Estimates, from a fitted model

# ML-estimated index of refraction; ML-estimated forbidden gap [eV]
GaFeLiF6 is 1.45 4.4
OH4HgCl3 is 1.69 4.2
MgClF is 1.56 8.7
NiH2Se2 (P-3m1) is 2.91 1.2
MgSr2As2H4O10 is 1.68 5.4
ZnRbB3Cl12 is 1.59 6.3
Y3Yb5O12 (I2_12_12_1) is 1.89 4.6
K0.05Cs0.95Cl is 1.62 8.0
Mg2H3O3Cl is 1.56 6.8
Ba2NdCoO5 is 2.07 1.6
K0.91Li0.09FeSe2O8 is 1.79 2.4
CaSnBi0.02B1.98O6 is 1.77 5.0
Ca10S25P6 (P-6) is 2.15 3.2
Cs3GdCl6 is 1.57 5.8
As2H10I2O9 is 1.67 3.8
Ba2NbOCl6 is 1.84 1.6
CrMgH14O11 is 1.60 3.6
Sn0.73Pb0.27Br2 is 2.42 3.1
CaTl2Se1.75S0.25O8 is 1.80 4.3
Pt3AlKCs6I22 is 2.53 1.3
Pb0.6Ba0.4F2 is 1.67 5.4
FeH8F2O4 is 1.49 3.7
Gd0.99La0.01LuO3 is 2.04 5.8
Ca0.6Mg1.4Ge (Fm-3m) is 4.50 0.68